Within ML-DFT-r2SCAN, BaNi3Se4 (P21/m, #11) is found to have a static dielectric constant ε_0 of 17.8. Within ML-RPBE, the (100) surface of BaZrTe3 (P1) is found to have a DFT-RPBE adsorption energy E_ads of H of 0.66 eV. a-Ti70Ca22W8 was studied in ML-DFT-r2SCAN (remark: a learned potential made the glass), where its formation energy per atom (E_form) equals 0.28 eV per atom. BaTiSn9P8O32 (P21) was studied in ML-DFT-r2SCAN, where its predicted energy gap equals 1.86 eV. Cu_C in Sc4C3 (I-43d, #220) (Δμ at the growth limit of lowest defect ΔH_f) was studied in ML-r²SCAN with HSE06 band edges (remark: further charges may be stable), where its formation energy (E_F = E_g/2) equals 2.33 eV. Cu(100)/1L-HfS2 was studied in ML-r²SCAN+rVV10, where its unrelaxed work of separation W_sep equals 1.08 J/m2. Within ML-DFT-r2SCAN, crystalline VWC2 on amorphous Al2O3 with 7 O/nm² between them (remark: a learned potential made the glass) is found to have an unrelaxed work of separation of 1.85 J/m2. amorphous Zr57Si24Sr19 oxide was studied in ML-DFT-r2SCAN (remark: a learned potential made the glass), where its low-frequency dielectric constant equals 15.3. The (12-32) surface of Bi2MnGeS6 (R3) was studied in ML-r²SCAN+rVV10, where its E_surf equals 0.47 J/m2. Within ML-DFT-r2SCAN, an isolated Mn impurity in face-centered tetragonal In is found to have an E_sol relative to the pure solute element of 0.41 eV. ScZrIn2 (Pmmm) was studied in ML-DFT-r2SCAN, where its predicted energy gap equals 0.00 eV. Within ML-DFT-r2SCAN, FePt on ZnO(0001) is found to have an interfacial energy of 1.89 J/m2. LiPd2S4 (Cmmm, #65) was studied in ML-DFT-r2SCAN, where its ω_p equals 2.89 eV. non-crystalline Te50S22Sb19Ge9 was studied in ML-r²SCAN with HSE06's shift (remark: a learned potential made the glass; this method failed a lab check), where its predicted Tauc bandgap E_g equals 0.80 eV. K2LaBiTe4 (P2/m, #10) was studied in ML-r²SCAN+rVV10 (remark: without LO-TO splitting), where its highest-frequency Γ mode without LO–TO splitting equals 148 cm^-1. Al3NbO6 (P1, #1) was studied in ML-r²SCAN, quasi-harmonic to first order, where its mean linear thermal expansion coefficient at 300 K from r2SCAN equals 5.2 ppm/K. Within ML-HSE06 with spin–orbit coupling, the Ga0.3125In0.6875As/Al0.5625In0.4375As heterojunction, pseudomorphic on CdSe(001) (remark: this method failed a lab check) is found to have a valence band offset of In0.6875Ga0.3125As with respect to In0.4375Al0.5625As of 0.23 eV. Within ML-DFT-r2SCAN, BaGe(SO4)2 (P-1) is found to have an incompressibility of 40.0 GPa. Within ML-r²SCAN+rVV10, non-crystalline Al2O3-Y2O3 (molar ratio 72:28) (remark: a learned potential made the glass) is found to have a Young's modulus of 132 GPa. monolayer GaSe on PtTe2 was studied in ML-r²SCAN+rVV10 with HSE06 band edges (remark: this method failed a lab check), where its E_c − E_F at the interface equals 0.98 eV. Within ML-r²SCAN+rVV10, Fr4SbH (C2/c, #15) is found to have an electron effective mass of 0.214 m_e. Within ML-DFT-HSE06, Y2MgPdO6 (R-3) is found to have a predicted energy gap of 3.61 eV. MgEr on BeTe(110) was studied in ML-r²SCAN with HSE06 band edges (remark: this method failed a lab check; 4f levels left out), where its E_c − E_F at the interface equals 1.13 eV. Within ML-DFT-r2SCAN, BiIr2O7 (Imma, #74) is found to have a modulus of elasticity in shear of 82 GPa.